# Machine-learning estimates for known or invented materials

ML-r2SCAN+rVV10 with HSE06 band edges predicts that cubic CdTe(100) contacted by tetragonal TaMoN(001) (remark: this method failed a lab check) has a hole barrier of 1.3 eV.
ML-r2SCAN+rVV10 with HSE06 band edges predicts that Fm-3m Al(111) on R-3c GaF3(10-14), fit 2 (remark: this method failed a lab check) has a hole barrier of 6.5 eV.
ML-r2SCAN+rVV10 with HSE06 band edges predicts that orthorhombic Sb2S3(101) contacted by cubic SrHg(111), fit 2 (remark: this method failed a lab check) has a hole barrier of 1.5 eV.
ML-r2SCAN+rVV10 with HSE06 band edges predicts that Fm-3m Ac(111) on P-3m1 Si2P2S5(0001) (remark: this method failed a lab check) has a hole barrier of 1.0 eV.